A fitted model's guesses

[ML-DFT (r2SCAN)] Na-Mg-Ag compound NaMg3Ag (Cmmm): worst-axis resistivity scaling figure of merit ρ0 × λ = 16 ×10⁻¹⁶ Ω m²
[ML-DFT (r2SCAN)] BaSc2Zn (P4mm): worst-axis resistivity scaling figure of merit ρ0 × λ = 87 ×10⁻¹⁶ Ω m²
[ML-DFT (r2SCAN)] scandium aluminum cobalt silicide (Sc4AlCo3Si11) (Pmmm): worst-axis resistivity scaling figure of merit ρ0 × λ = 51 ×10⁻¹⁶ Ω m²
[ML-DFT (r2SCAN)] Pt-Au-Mg compound PtAuMg2 (I-4m2): worst-axis resistivity scaling figure of merit ρ0 × λ = 13 ×10⁻¹⁶ Ω m²
[ML-DFT (r2SCAN)] WNi12Cr2Mn4La3 (P4/mmm): worst-axis resistivity scaling figure of merit ρ0 × λ = 61 ×10⁻¹⁶ Ω m²
[ML-DFT (r2SCAN)] Pt2Ir3Fe8In2U2 (I-42m): worst-axis resistivity scaling figure of merit ρ0 × λ = 27 ×10⁻¹⁶ Ω m²
[ML-r2SCAN+rVV10] strontium yttrium telluride (SrY2Te3) (P-3m1): worst-axis resistivity scaling figure of merit ρ0 × λ = 101 ×10⁻¹⁶ Ω m²
[ML-r2SCAN+rVV10] Sn4SbTeSe2 (P1): worst-axis resistivity scaling figure of merit ρ0 × λ = 35 ×10⁻¹⁶ Ω m²
[ML-DFT (r2SCAN)] Ca4AsO3 (P2/c): worst-axis resistivity scaling figure of merit ρ0 × λ = 443 ×10⁻¹⁶ Ω m²
[ML-DFT (r2SCAN)] Co2MnSe4 (Cm): worst-axis resistivity scaling figure of merit ρ0 × λ = 111 ×10⁻¹⁶ Ω m²
[ML-r2SCAN+rVV10] lanthanum thorium arsenide (LaTh2As3) (C2/m): worst-axis resistivity scaling figure of merit ρ0 × λ = 20 ×10⁻¹⁶ Ω m²
[ML-DFT (r2SCAN)] titanium copper germanide (Ti5Cu4Ge4) (I4/m): worst-axis resistivity scaling figure of merit ρ0 × λ = 29 ×10⁻¹⁶ Ω m²